Estimates, from a fitted model

# ML-estimated bandgap [electron volts]; ML-estimated volume per atom [Å³]; ML-estimated bulk modulus [GPa]; ML-estimated modulus of elasticity [GPa]; ML-estimated melting point [kelvin]
S₀.₉₅Se₀.₀₅ | 2.56 26 10.1 15.8 359
Be₀.₉Zn₀.₁Ag₂SiSe₄ | 2.73 22 61 53 1117
SrLiAs₀.₅P₀.₅ | 1.81 23 43.8 83 1536
BiBr₃Sr | 1.71 34 23.1 23.6 757
EuBrCl | 3.37 27 38.4 44.2 1071
Sr2.53Tb1.47Bi3 | 0.08 34 40.8 59 1722
CdBrCl | 5.03 27 21.9 27.5 816
Pr₀.₈₅La₀.₁₅Zn₃P₃ (praseodymium lanthanum zinc phosphide) | 0.46 20 72 105 1494
Ca₂KO₁₀Ta₃ | 3.91 13.8 100 165 1938
Ir₀.₁₆₇₅In₀.₅₀₂₅S₂ (iridium indium sulfide) | 1.83 23 28.4 43.7 969
Lu₀.₅₉La₀.₄₁PO₄ | 8.12 12.2 135 150 1850
C2/m Ta₁.₉O₀.₁PtSe₇ | 0.55 22 44.6 56 1375
Ba₀.₀₅Sr₀.₉₅AgP (barium strontium silver phosphide) | 1.15 23 59 93 1381
NbSe₄F₂ | 1.45 22 22.3 31.8 713
Na₂H₃C₂.₂₅Ti₀.₇₅N₃O₄ | 3.40 11.4 28.1 39.7 684
Eu₂Ga₅BrO₉ | 2.58 14.6 105 116 1788
BaLu₂O₄ (barium lutetium oxide) | 4.98 15.1 125 170 2370
CrI₂.₆H₀.₄ | 1.79 32 16.1 23.2 710
TmGaO₃ (thulium gallium oxide) | 4.89 11.7 185 226 2139
KGa(WO4)2 | 4.64 16.5 37.2 57 1269
HfS₁.₁Se₀.₉ | 1.57 24 37.6 62 1679
Fe2O4Rb3 | 2.35 18.8 45.5 47.8 1242
Ni₀.₉₈Hf₀.₀₂O (nickel hafnium oxide) | 3.79 9.2 191 230 2166
Ag₀.₀₉₂₅Cu₁.₇₅₇₅Zn₀.₆₆Cd₀.₄₄SnS₄.₁ | 1.41 21 67 70 1197
Cs₂SnCl₅.₈Br₀.₂ | 4.46 31 10.1 13.5 795
B₀.₉Fe₀.₁N | 3.56 9.3 155 264 1653
Zn₂Si₂SbP₃ | 1.80 21 83 122 1393
Fe₂BP₁.₂V₁.₈O₁₂ | 2.49 12.2 71 101 1215
Nd3InSe6 | 1.43 26 66 75 1572
AlHg₂P₀.₉As₀.₁Cl₄ | 2.99 28 15.9 18.8 524
Cs₂DyCu₂.₈₅K₀.₁₅Te₄ | 1.39 31 27.2 40.7 1275
Dy₄GeTe₄ | 0.41 30 49.9 72 2038